| compound | theory | remark | barrier height for holes going from the first layer to the second layer [eV] |
|---|---|---|---|
| Sr₀.₅Pb₀.₅Hf₀.₂₅Sn₀.₇₅O₃/KTaO₃ heterostructure, (001) orientation, at the in-plane lattice constant of KSbO₃ | an ML model of a dielectric-dependent hybrid + SOC | this method failed a lab check | 0.8 |
| Ba₀.₅Pb₀.₅Hf₀.₇₅Sn₀.₂₅O₃/LaScO₃ heterostructure, (001) orientation, at the in-plane lattice constant of LaScO₃ | an ML model of a dielectric-dependent hybrid + SOC | this method failed a lab check | 0.3 |
| KTaO₃/Pb₀.₅Ca₀.₅ZrO₃ heterostructure, (001) orientation, at the in-plane lattice constant of SrTiO₃ | an ML model of a dielectric-dependent hybrid + SOC | this method failed a lab check | -1.4 |
| Ag₀.₅K₀.₅NbO₃/LaScO₃ heterostructure, (001) orientation, at the in-plane lattice constant of La₀.₅Y₀.₅ScO₃ | an ML model of a dielectric-dependent hybrid + SOC | this method failed a lab check | 0.4 |
| PbTiO3/K0.5Na0.5SbO3 on PrScO3(001) | an ML model of a dielectric-dependent hybrid + SOC | this method failed a lab check | 1.5 |
| BaTi₀.₇₅Zr₀.₂₅O₃/KTaO₃ heterostructure, (001) orientation, at the in-plane lattice constant of Sr₀.₅Pb₀.₅ZrO₃ | an ML model of a dielectric-dependent hybrid + SOC | this method failed a lab check | 0.1 |
| β-Al0.25In0.5Ga1.25O3/β-In0.25Ga1.75O3 on β-Al1.25In0.25Ga0.5O3(−201) | an ML model of a dielectric-dependent hybrid + SOC | this method failed a lab check | 0.2 |
| La₀.₅Y₀.₅Al₀.₇₅Sc₀.₂₅O₃/KNb₀.₇₅Ta₀.₂₅O₃ heterostructure, (001) orientation, at the in-plane lattice constant of KTaO₃ | an ML model of a dielectric-dependent hybrid + SOC | this method failed a lab check | -0.2 |
| Ca₀.₅Sr₀.₅SnO₃/NaSbO₃ heterostructure, (001) orientation, at the in-plane lattice constant of CaZrO₃ | an ML model of a dielectric-dependent hybrid + SOC | this method failed a lab check | -0.1 |
| Sr₀.₅Ba₀.₅TiO₃/CaHfO₃ heterostructure, (001) orientation, at the in-plane lattice constant of LaInO₃ | an ML model of a dielectric-dependent hybrid + SOC | this method failed a lab check | 0.8 |
| β-AlGa₀.₇₅In₀.₂₅O₃/β-Ga₁.₇₅In₀.₂₅O₃ heterostructure, (001) orientation, at the in-plane lattice constant of β-Al₁.₂₅In₀.₂₅Ga₀.₅O₃ | an ML model of a dielectric-dependent hybrid + SOC | this method failed a lab check | -0.2 |
| β-Ga₁.₇₅In₀.₂₅O₃/β-Al₁.₂₅In₀.₅Ga₀.₂₅O₃ heterostructure, (010) orientation, at the in-plane lattice constant of β-In₀.₂₅Ga₁.₇₅O₃ | an ML model of a dielectric-dependent hybrid + SOC | this method failed a lab check | 0.1 |
| KTaO₃/Ca₀.₅Ba₀.₅TiO₃ heterostructure, (001) orientation, at the in-plane lattice constant of Ca₀.₅Pb₀.₅SnO₃ | an ML model of a dielectric-dependent hybrid + SOC | this method failed a lab check | -0.3 |
| PbTiO3/Ca0.5Pb0.5Sn0.25Ti0.75O3 on KNbO3(001) | an ML model of a dielectric-dependent hybrid + SOC | this method failed a lab check | 0.0 |
| β-Ga₁.₅Al₀.₅O₃/β-Al₀.₂₅In₀.₂₅Ga₁.₅O₃ heterostructure, (001) orientation, at the in-plane lattice constant of β-AlIn₀.₅Ga₀.₅O₃ | an ML model of a dielectric-dependent hybrid + SOC | this method failed a lab check | 0.0 |
| PbHfO₃/BiIn₀.₇₅Sc₀.₂₅O₃ heterostructure, (001) orientation, at the in-plane lattice constant of NaNbO₃ | an ML model of a dielectric-dependent hybrid + SOC | this method failed a lab check | 0.0 |
| β-Ga₂O₃/β-AlGaO₃ heterostructure, (001) orientation, at the in-plane lattice constant of β-Al₁.₅Ga₀.₅O₃ | an ML model of a dielectric-dependent hybrid + SOC | this method failed a lab check | 0.1 |
| Sr₀.₅Pb₀.₅Sn₀.₇₅Ti₀.₂₅O₃/PbZrO₃ heterostructure, (001) orientation, at the in-plane lattice constant of Ba₀.₅Zn₀.₅Ge₀.₅Hf₀.₅O₃ | an ML model of a dielectric-dependent hybrid + SOC | this method failed a lab check | -0.2 |
| β-Al0.75Ga1.25O3/β-AlIn0.5Ga0.5O3 on β-Al0.5Ga1.5O3(−201) | an ML model of a dielectric-dependent hybrid + SOC | this method failed a lab check | -0.4 |
| KTaO₃/Pb₀.₅Ca₀.₅SnO₃ heterostructure, (001) orientation, at the in-plane lattice constant of Ba₀.₅Pb₀.₅SnO₃ | an ML model of a dielectric-dependent hybrid + SOC | this method failed a lab check | -0.4 |
| β-Al1.25Ga0.75O3/β-Al0.5In0.25Ga1.25O3 on β-Al1.25In0.5Ga0.25O3(010) | an ML model of a dielectric-dependent hybrid + SOC | this method failed a lab check | -0.2 |
| YScO3/AgTaO3 on BaTiO3(001) | an ML model of a dielectric-dependent hybrid + SOC | this method failed a lab check | -0.6 |
| NaNbO3/PbTiO3 on SrHf0.25Ti0.75O3(001) | an ML model of a dielectric-dependent hybrid + SOC | this method failed a lab check | -1.1 |
| CaSnO₃/BaTi₀.₇₅Sn₀.₂₅O₃ heterostructure, (001) orientation, at the in-plane lattice constant of SrTiO₃ | an ML model of a dielectric-dependent hybrid + SOC | this method failed a lab check | -0.8 |
| Ba0.5Sr0.5ZrO3/LaGa0.25Y0.75O3 on LaAl0.25Sc0.75O3(001) | an ML model of a dielectric-dependent hybrid + SOC | this method failed a lab check | -0.5 |
| Ag₀.₅Na₀.₅TaO₃/KNb₀.₂₅Ta₀.₇₅O₃ heterostructure, (001) orientation, at the in-plane lattice constant of BaTiO₃ | an ML model of a dielectric-dependent hybrid + SOC | this method failed a lab check | 0.4 |
| K₀.₅Na₀.₅Ta₀.₅Sb₀.₅O₃/CaSn₀.₅Hf₀.₅O₃ heterostructure, (001) orientation, at the in-plane lattice constant of SrTiO₃ | an ML model of a dielectric-dependent hybrid + SOC | this method failed a lab check | -0.1 |
| KNbO3/KTa0.75Sb0.25O3 on KTa0.75Sb0.25O3(001) | an ML model of a dielectric-dependent hybrid + SOC | this method failed a lab check | 0.4 |
| NaSb₀.₇₅Ta₀.₂₅O₃/Ca₀.₅Ba₀.₅TiO₃ heterostructure, (001) orientation, at the in-plane lattice constant of LaAl₀.₇₅Ga₀.₂₅O₃ | an ML model of a dielectric-dependent hybrid + SOC | this method failed a lab check | -1.2 |
| LaGaO₃/CaTiO₃ heterostructure, (001) orientation, at the in-plane lattice constant of NaTaO₃ | an ML model of a dielectric-dependent hybrid + SOC | this method failed a lab check | -0.1 |
| PbTiO₃/CaGe₀.₅Sn₀.₅O₃ heterostructure, (001) orientation, at the in-plane lattice constant of SrTiO₃ | an ML model of a dielectric-dependent hybrid + SOC | this method failed a lab check | 1.8 |
| NaTa0.25Nb0.75O3/CaZr0.75Ti0.25O3 on NaTa0.5Sb0.5O3(001) | an ML model of a dielectric-dependent hybrid + SOC | this method failed a lab check | 0.1 |